Machine-learning estimates, not calculations

compound & functional & remark & result \\
\hline
Cmcm Pd3S(001) on P3221 SiO2(10-10) & estimated r²SCAN+rVV10 & this method failed a lab check: work of separation & work per unit area to separate the interface into two free surfaces 1.62 J/m^2 \\
tetragonal BaSe$_3$(101) grown on rhombohedral InSe(0001) & estimated r²SCAN+rVV10 & - & work per unit area to separate the interface into two free surfaces 0.29 J/m^2 \\
tetragonal BaO$_2$(110) grown on tetragonal PtS(101) & estimated r²SCAN+rVV10 & - & work per unit area to separate the interface into two free surfaces 0.84 J/m^2 \\
anti-CdI2-type Ta$_2$C(0001) covered by CoAl(110) & estimated r²SCAN+rVV10 & this method has passed no lab check, and failed one on pairs that react & reversible work per unit area to separate the interface into two free surfaces 5.08 J/m^2 \\
cubic HfMo$_2$(110) grown on cubic Fe$_4$N(110) & estimated r²SCAN+rVV10 & - & work per unit area to separate the interface into two free surfaces 4.93 J/m^2 \\
cubic Ag(110) grown on rhombohedral RbTbS$_2$(10-14) & estimated r²SCAN+rVV10 & this method failed a lab check: work of separation & work per unit area to separate the interface into two free surfaces 0.95 J/m^2 \\
hexagonal Os(10-11) grown on hexagonal Na$_3$Sb(0001) & estimated r²SCAN+rVV10 & this method failed a lab check: work of separation & work per unit area to separate the interface into two free surfaces 1.48 J/m^2 \\
6H SiC(0001)A grown on rhombohedral B$_6$P(0001) & estimated r²SCAN+rVV10 & - & work per unit area to separate the interface into two free surfaces 4.29 J/m^2 \\
orthorhombic BaAg$_2$(011) grown on cubic ZnSe(110) & estimated r²SCAN+rVV10 & this method failed a lab check: work of separation & work per unit area to separate the interface into two free surfaces 0.88 J/m^2 \\
orthorhombic ScGe(010) grown on orthorhombic Ti$_9$Se$_2$(010) & estimated r²SCAN+rVV10 & - & work per unit area to separate the interface into two free surfaces 1.93 J/m^2 \\
Im-3m Mo(100) on Ibam Ba2ZnAs2(010) & estimated r²SCAN+rVV10 & this method failed a lab check: work of separation & work per unit area to separate the interface into two free surfaces 1.46 J/m^2 \\
Imma Zn2SnO4(101) [spinel (111)] on P63/mmc MoTe2(0001) & estimated r²SCAN+rVV10 & - & work per unit area to separate the interface into two free surfaces 0.6 J/m^2 \\